Rough figures, taken from calculations and perturbed at random

Crystal & Space group & Case & Functional & Result \\
\hline
wurtzite GaN & - & one Be atom in place of a host Ga atom in the first coordination shell of substitutional F on the N site & approximate HSE06 & binding energy with the Fermi level at mid-gap 1.54 eV \\
HfO2 & - & mobile interstitial H, q = -1, polar orthorhombic & approximate r2SCAN & migration enthalpy (along [1 0 0]) 0.38 eV \\
HfZrO4 & Pc & nearest-neighbor pair of a tantalum atom occupying a hafnium site and lanthanum on the zirconium site, an ordered alloy & approximate HSE06 & +1/0 charge-state transition energy above the VBM 0.66 eV \\
4H-SiC & - & S on C's site & approximate HSE06 & (+1/0) level measured from the valence band maximum 2.5 eV \\